Formula	Symmetry	System	Method	Remark	Result
Tl6MoO12	R-3	(10-14) surface	ML-DFT-r2SCAN	-	ionization energy 6.7 eV
SiO₂-P₂O₅-CaO glass (25.8 mol% P₂O₅ and 11.3 mol% CaO, balance SiO₂)	-	-	ML-r²SCAN with HSE06's shift	a learned potential made the glass; this method failed a lab check	estimated Tauc bandgap Eg 7.5 eV
junction between Sr₀.₅Pb₀.₅HfO₃ and strontium zirconate, pseudomorphic on Sr₀.₅Pb₀.₅HfO₃(001)	-	-	an ML model of a dielectric-dependent hybrid + spin-orbit coupling	this method failed a lab check	conduction band discontinuity ΔEc (positive if higher in SrZrO₃) 0.4 eV
Ti10Sn3As3	P-1	(001) surface	ML-DFT-PBEsol	-	WF 3.7 eV